At the ML-r²SCAN+rVV10 with HSE06 band edges level, RbO(011) [Immm] contacted by dimolybdenum carbide (101) [Pbcn] (remark: this method failed a lab check) shows a Schottky barrier to the conduction band of 2.20 eV.
At the ML-r²SCAN+rVV10 with HSE06 band edges level, Ba₃P₁₄(011) [P2₁/c] contacted by TiAlN₂(001) [P4/mmm] [rock salt (100)] (remark: this method failed a lab check) shows a Schottky barrier to the conduction band of 0.63 eV.
According to ML-r²SCAN+rVV10 with HSE06 band edges, InGa₃N₄(010) [Cm] [wurtzite (11-20)] contacted by aluminum(100) [Fm3̄m] (remark: this method failed a lab check) has a Schottky barrier to the conduction band of 0.07 eV.
At the ML-r²SCAN+rVV10 with HSE06 band edges level, magnesium aluminate (110) [Fd3̄m] contacted by scandium dodecaboride (100) [Fm3̄m] (remark: this method failed a lab check) shows a Schottky barrier to the conduction band of 3.09 eV.
At the ML-r²SCAN+rVV10 with HSE06 band edges level, thallium fluoride (001) [Pbcm] contacted by V₈N(100) [P4₂/mnm], lattice match 2 (remark: this method failed a lab check) shows a Schottky barrier to the conduction band of 0.76 eV.
According to ML-r²SCAN+rVV10 with HSE06 band edges, tellurium dioxide (100) [P4₁2₁2] contacted by trichromium silicide (110) [Pm3̄n] (remark: this method failed a lab check) has a Schottky barrier to the conduction band of 1.79 eV.
According to ML-r²SCAN+rVV10 with HSE06 band edges, copper aluminum disulfide (110) [I4̄2d] contacted by magnesium(101̄0) [P6₃/mmc], lattice match 2 (remark: this method failed a lab check) has a Schottky barrier to the conduction band of 1.35 eV.
According to ML-r²SCAN+rVV10 with HSE06 band edges, I41/amd Mo2N(001) on P-42m AgIn5Se8(001) (remark: this method failed a lab check) has a Schottky barrier to the conduction band of 0.41 eV.
According to ML-r²SCAN+rVV10 with HSE06 band edges, polonium dioxide (111) [Fm3̄m] contacted by gold(110) [Fm3̄m] (remark: this method failed a lab check) has a Schottky barrier to the conduction band of -0.05 eV.
At the ML-r²SCAN+rVV10 with HSE06 band edges level, P6422 TaSi2(0001) on R-3c IrF3(01-12) (remark: this method failed a lab check) shows a Schottky barrier to the conduction band of 2.26 eV.
According to ML-r²SCAN+rVV10 with HSE06 band edges, boron arsenide (110) [F4̄3m] contacted by tungsten mononitride (101̄2) [P6̄m2] (remark: this method failed a lab check) has a Schottky barrier to the conduction band of 1.38 eV.
According to ML-r²SCAN+rVV10 with HSE06 band edges, magnesium antimonide (101̄1) [P3̄m1] contacted by tungsten(110) [Im3̄m] (remark: this method failed a lab check) has a Schottky barrier to the conduction band of -0.14 eV.
At the ML-r²SCAN+rVV10 with HSE06 band edges level, calcium cyanamide (011̄2) [R3̄m] contacted by titanium diselenide (0001) [P3̄m1] (remark: this method failed a lab check) shows a Schottky barrier to the conduction band of 4.33 eV.
According to ML-r²SCAN+rVV10 with HSE06 band edges, I4/mmm MoSi2(101) on F-43m ZrCoBi(100) (remark: this method failed a lab check) has a Schottky barrier to the conduction band of 0.42 eV.
According to ML-r²SCAN+rVV10 with HSE06 band edges, strontium stannate (010) [Pnma] contacted by Ta₃Al₂C(110) [P4₁32] (remark: this method failed a lab check) has a Schottky barrier to the conduction band of 0.04 eV.
According to ML-r²SCAN+rVV10 with HSE06 band edges, yttrium orthoferrite (110) [Pnma] contacted by zirconium diboride (101̄1) [P6/mmm] (remark: this method failed a lab check) has a Schottky barrier to the conduction band of 1.02 eV.